Machine-learning estimates, not calculations

the interface between beryllium(0001) and molybdenum mononitride (10−11) was studied in ML-predicted r2SCAN+rVV10 (remark: this method has passed no lab check, and failed one on pairs that react), where its separation work equals 3.39 J/m2. P63/mmc C(0001) on I4/mmm NbGa3(001) was studied in ML-predicted r2SCAN+rVV10, where its ideal work of separation (W$_{sep}$) equals 0.31 J/m2. hexagonal Ta$_{2}$AlC(0001) deposited on ilmenite-type calcium stannate (01-12) was studied in ML-predicted r2SCAN+rVV10 (remark: this method failed a lab check: work of separation), where its ideal work of separation (W$_{sep}$) equals 2.82 J/m2. Within ML-predicted r2SCAN+rVV10, tetragonal Zr$_{9}$S$_{2}$(001) deposited on rock-salt sodium hydride (100) (remark: this method failed a lab check: work of separation) is found to have an ideal work of separation (W$_{sep}$) of 1.04 J/m2. rhombohedral NaScO$_{2}$(0001) deposited on orthorhombic calcium titanate (001) was studied in ML-predicted r2SCAN+rVV10, where its ideal work of separation (W$_{sep}$) equals 0.67 J/m2. Within ML-predicted r2SCAN+rVV10, fcc lead(111) deposited on orthorhombic barium germanate (001) (remark: this method failed a lab check: work of separation) is found to have an ideal work of separation (W$_{sep}$) of 0.48 J/m2. orthorhombic Na$_{2}$PtO$_{2}$(001) deposited on tetragonal strontium disulfide (001) was studied in ML-predicted r2SCAN+rVV10, where its ideal work of separation (W$_{sep}$) equals 0.44 J/m2. Fm-3m KCl(110) on C2/m HgCdO2(100) was studied in ML-predicted r2SCAN+rVV10, where its ideal work of separation (W$_{sep}$) equals 0.62 J/m2. cubic lead telluride (110) deposited on cubic boron phosphide (100) was studied in ML-predicted r2SCAN+rVV10, where its ideal work of separation (W$_{sep}$) equals 0.85 J/m2. L12 VRh$_{3}$(100) deposited on rhombohedral LiPb(01-12) was studied in ML-predicted r2SCAN+rVV10, where its ideal work of separation (W$_{sep}$) equals 2.67 J/m2. Within ML-predicted r2SCAN+rVV10, fcc copper(110) deposited on cubic nickel monoaluminide (111) is found to have an ideal work of separation (W$_{sep}$) of 3.89 J/m2. Pm-3m HfIr3(110) on R3m NiS(11-20) was studied in ML-predicted r2SCAN+rVV10, where its ideal work of separation (W$_{sep}$) equals 3.07 J/m2. Within ML-predicted r2SCAN+rVV10, I-42d CuInTe2(110) on Fm-3m Cs2SnCl6(110) is found to have an ideal work of separation (W$_{sep}$) of 0.16 J/m2. Fd-3m PrMg2(110) on Fm-3m PtIn2(110) was studied in ML-predicted r2SCAN+rVV10, where its ideal work of separation (W$_{sep}$) equals 2.47 J/m2. Within ML-predicted r2SCAN+rVV10, tetragonal Ti$_{4}$O$_{5}$(100) deposited on hexagonal dysprosium(10-10) is found to have an ideal work of separation (W$_{sep}$) of 2.79 J/m2. hexagonal yttrium diboride (10-11) deposited on trigonal AgScSe$_{2}$(10-12) was studied in ML-predicted r2SCAN+rVV10 (remark: this method failed a lab check: work of separation), where its ideal work of separation (W$_{sep}$) equals 1.35 J/m2.